Note that the room-temperature ML-estimated Young's modulus of MgTa3Sb3Pt2O17 is 250 GPa.
Note that the room-temperature ML-estimated Young's modulus of Ti0.84Hf0.16N is 480 GPa.